## Li4Sc3Zr7Ir8Zn3Sn6Sb4 (space group P2)
ML-DD-r²SCANH with spin-orbit coupling results
predicted band gap Eg: 0.82 eV

## P-3m1 La2O2S(0001) on R-3c Ga2O3(0001)
ML-r²SCAN+rVV10 with HSE06 band edges results
valence band offset Ev(film) − Ev(substrate): 1.35 eV

## Cu2B2Se3S (space group C2)
ML-DFT-r2SCAN results
r2SCAN high-frequency relative permittivity: 8.6

## (112)-oriented Ac3Pt4Zn4 surface (space group P-4m2)
ML-DFT-r2SCAN results
work function Φ: 3.29 eV

## Ru0.8Ga0.2O1.1 on top of Ge
ML-r²SCAN with hybrid band edges results
remark: a learned potential made the glass; this method failed a lab check
electron barrier height: 0.99 eV

## PdPt3Sb8 (space group R-3)
ML-DFT-r2SCAN results
K0: 112 GPa

## P63mc CdSe(0001)A on Pnma BaCO3(100)
ML-r²SCAN+rVV10 results
remark: this method failed a lab check
ideal work of separation (W_sep): 0.54 J/m2

## Ti3AlC2/AlN(10-10) interface
ML-DFT-r2SCAN results
interfacial energy: 0.34 J/m2

## NaHoTi2O6 (space group Pmn2_1)
ML-DFT-r2SCAN results
r2SCAN high-frequency relative permittivity: 5.53

## largely disordered Pt3Sr on amorphous Al2O3 with 4.5 O/nm² between them
ML-DFT-r2SCAN results
remark: a learned potential made the glass; this method failed a lab check
effective workfunction Φ_eff: 4.73 eV

## RuPSe (space group P2_1/c), H_i defect
an ML model of the study of a defect (r²SCAN, against HSE06's band edges) results
remark: further charges may be stable
mid-gap defect formation energy in the most favourable chemical-potential limit: 1.43 eV

## P42/mnm IrO2(110) on P4/nmm NdSF(001)
ML-r²SCAN+rVV10 results
remark: this method failed a lab check
ideal work of separation (W_sep): 1.43 J/m2